These calculated values have been blurred a little, so none is exact.

The approximate HSE06 (VASP, unrelaxed) number for the bulk-to-site segregation energy of Sb for Si in plane 1 (site 3, with 4 Co and 2 Si as neighbours) at a contact of amorphous Co0.50Si0.50 on Si, sample 2 is -1.4 eV.
The valence band offset (SrTiO3 relative to LaAl0.75Sc0.25O3) that approximate dielectric-dependent hybrid + spin-orbit coupling assigns to the SrTiO3/LaAl0.75Sc0.25O3 heterojunction on LaAl0.75Sc0.25O3(001) is about 0.43 eV.
Modelling vacancy-mediated Cu diffusion on the Mo sublattice in bcc molybdenum with approximate r2SCAN meta-GGA, one finds that the solute-vacancy binding energy (positive = attractive) is about 0.25 eV.
Evaluating the segregation energy per defect for a Σ19(116) grain boundary in Mo, second form, with S in hole 2 with approximate r2SCAN meta-GGA gives about -2.41 eV.
The barrier to long-range migration in three dimensions obtained with approximate r2SCAN meta-GGA for In diffusing interstitially in garnet YAG (q = +1) is 0.12 eV.
The approximate HSE06 hybrid DFT result for the pair binding energy (neutral pair from neutral constituents, energy cost of separating the pair) of N on O's site next to N on O's site in alpha-quartz SiO2 (P3221) (remark: the host may rearrange around N_O–N_O(0); N_O–N_O(0) may not be converged) is 1.7 eV.
Q: What is the approximate r2SCAN meta-GGA interfacial segregation energy (Si bulk reference) for arsenic occupying germanium or silicon sites at the interface of silicon grown on (001)-oriented Si0.75Ge0.25 (2D concentration of 1.66×10¹⁴ atoms per cm²) (remark: the alloy is an ordered stand-in)? A: about -0.03 eV.
In this work, the pair binding energy (Fermi level at the conduction band minimum, energy cost of separating the pair) for a Si–Si defect pair (Si_C–Si_C) in diamond (carbon) at the approximate HSE06 hybrid DFT level is about -2.55 eV.
Entry for Ga on Sn's site next to N on O's site in rutile SnO2 (P42/mnm) (remark: Ga_Sn–N_O(+3) has rearranged away from the named sites): approximate HSE06 hybrid DFT metastable triple donor level (3+/2+) below E_c = about 0.98 eV.
Estimated energy change on moving the impurity from the main interface site to the In site in the 7th atomic layer of InP for Mn in place of Ga or In at the interface of In0.5Ga0.5As on InP(001) (1.43×10¹⁴ per cm²) (approximate r2SCAN meta-GGA): about 0.05 eV.
The valence band offset (ZrSe2 relative to PdS2) that approximate r2SCAN+rVV10 with HSE06 band edges assigns to a bilayer with PdS2 on top of ZrSe2 (remark: this method failed a lab check: barrier for holes) is 0.5 eV.
